1. La-Co-Ir-Zn compound La2CoIrZn in P4/mmm, #123: ML-r2SCAN formation energy -0.36 eV/atom